Neural-network predictions for known or invented materials (not first-principles results):

* Pd2RhZr2 (space group No. 139): ML-r²SCAN energy of formation -0.80 eV per atom